# Surrogate-model predictions for real and hypothetical materials

formula, space group, theory, largest clamped film e31f [C/m²]
BCu2InS4, I-4, ML-r²SCAN, 0.300
O3SiTe, P41, ML-r²SCAN, 0.358
half-Heusler GeIrTa, -, ML-r²SCAN, 0.207
ordered Mg0.5Zn0.5GeAs2, I-4, ML-r²SCAN+rVV10 and r²SCAN, 0.086
AsBaNdO5, P3121, ML-r²SCAN, 0.37
MgSnAs2, I-42d, ML-r²SCAN, 0.076
AgGeSbSe3, I422, ML-r²SCAN+rVV10 and r²SCAN, 0.56
As6FeO24Sb3, R3, ML-r²SCAN+U and HSE06, 0.066
S2Te, C2, ML-r²SCAN+rVV10 and r²SCAN, 1.05
SrGaSeS, I212121, ML-r²SCAN, 0.53
YV3O9, Cc, ML-r²SCAN, 0.158
La3LiS7Sn, P63, ML-r²SCAN, 1.21
Au3PS3, R3c, ML-r²SCAN, 0.139
Al2CoHg3La3O18W3, Pm, ML-r²SCAN+U and HSE06, 0.41
Au3BiS3, R3c, ML-r²SCAN, 0.288
BaCaF6Sn, P3, ML-r²SCAN, 1.36